Calculated results with some random noise added

Calculations on a pair made of zinc on the gallium site and sulfur on the oxygen site in monoclinic gallium oxide with approximate HSE (remark: S_O–Zn_Ga(+5) can rearrange into a lower defect; S_O–Zn_Ga(+5) has rearranged away from the named sites; S_O–Zn_Ga(+5) may not be converged; the host may rearrange around S_O–Zn_Ga(+5); S_O(+4) may not be converged; the host may rearrange around S_O(+4)) yield a pairing energy (Fermi level at the host's own trapped hole's level, positive if bound) of 3.82 eV. Calculations on a pair made of beryllium on the gallium site and boron on the gallium site in wurtzite gallium nitride (space group P6₃mc, #186) with approximate HSE yield a pairing energy (E_F at the CBM, positive if bound) of 0.05 eV. With approximate HSE, we obtain for a pair made of silicon on the hafnium site and nitrogen on the oxygen site in ferroelectric orthorhombic hafnium oxide a pairing energy (neutral pair from neutral constituents, positive if bound) of 0.65 eV. With approximate HSE, we obtain for a pair made of tin on the silicon site and boron on the silicon site in alpha-quartz silica (remark: the host may rearrange around B_Si–Sn_Si(-3); B_Si–Sn_Si(-3) may not be converged) a pairing energy ((B_Si–Sn_Si)⁻³ formed from B_Si⁻¹ + Sn_Si⁻¹ + e⁻, positive if bound) of 0.6 eV.